Estimated by a model fitted to DFT

Formula, Method, Remark, Work of separation [J/m²]
RhSi (110) [P213]/K2Se (110) [Fm-3m] interface, ML-estimated r²SCAN+rVV10, this method failed a lab check: work of separation, 0.87
AgAlTe2 (101) [I-42d]/CaP (10-10) [P-62m] interface, ML-estimated r²SCAN+rVV10, -, 0.91
P63/mmc NiSb(10-11) on I-42d CuGaS2(110), ML-estimated r²SCAN+rVV10, this method failed a lab check: work of separation, 1.28
In (101)/Ta-ended Ta2N (10−11) (ε-Fe2N type) stack, ML-estimated r²SCAN+rVV10, "this method has passed no lab check, and failed one on pairs that react", 3.11
C (0001) [P63/mmc]/NbGa3 (001) [I4/mmm] interface, ML-estimated r²SCAN+rVV10, -, 0.31
LaInO3 (100) [Pnma]/SiGe (110) [F-43m] interface, ML-estimated r²SCAN+rVV10, -, 1.95
C2/m Y2Si2O7(110) on Fm-3m CaF2(111), ML-estimated r²SCAN+rVV10, -, 1.25
Fm-3m ScS(100) on Pm-3m TbMg(110), ML-estimated r²SCAN+rVV10, -, 1.42
V3Si (100) [Pm-3n]/TaTe4 (100) [P4/mcc] interface, ML-estimated r²SCAN+rVV10, -, 2.45
Ru2B3 (10-12) [P63/mmc]/PtGe (011) [Pnma] interface, ML-estimated r²SCAN+rVV10, -, 2.61
Ti (0001) [P63/mmc]/Sr3P2O8 (01-15) [R-3m] interface, ML-estimated r²SCAN+rVV10, this method failed a lab check: work of separation, 1.59
SrSn2As2 (0001) [R-3m]/Cr2AlC (0001) [P63/mmc] interface, ML-estimated r²SCAN+rVV10, -, 1.87
NiMnSb (110) [F-43m]/Cu6Sn5 (100) [C2/c] interface, ML-estimated r²SCAN+rVV10, -, 1.9
LaSF (001) [P4/nmm]/SrAgP (10-10) [P63/mmc] interface, ML-estimated r²SCAN+rVV10, -, 0.54
Mg (0001)/In2O3 (11−20) (corundum structure) stack, ML-estimated r²SCAN+rVV10, this method failed a lab check: a work of adhesion's change between two substrates, 2.15
Ba2BiSbO6 (01-12) [R-3]/CsPbBr3 (100) [Pm-3m] interface, ML-estimated r²SCAN+rVV10, -, 0.97
P42/mnm V8N(110) on F-43m AlAs(110), ML-estimated r²SCAN+rVV10, this method failed a lab check: work of separation, 2.65
Fd-3m LuIr2(111) on P-3m1 MgO2H2(0001), ML-estimated r²SCAN+rVV10, this method failed a lab check: work of separation, 1.63
CuSe2 (001) [Pnnm]/TiB (101) [Pnma] interface, ML-estimated r²SCAN+rVV10, -, 4.24
BaMg2As2 (10-11) [P-3m1]/Ar (100) [Fm-3m] interface, ML-estimated r²SCAN+rVV10, -, 0.11
P63/mmc Zn(0001) on Pnnm PtO2(100), ML-estimated r²SCAN+rVV10, this method failed a lab check: work of separation, 2.91
P213 PtAl(100) on Cmcm NiB(111), ML-estimated r²SCAN+rVV10, -, 2.63
HfB2 (11-20) [P6/mmm]/Y2BiO2 (001) [I4/mmm] interface, ML-estimated r²SCAN+rVV10, -, 2.71
CuS (0001) [P63/mmc]/Na2O (111) [Fm-3m] interface, ML-estimated r²SCAN+rVV10, this method failed a lab check: work of separation, 0.95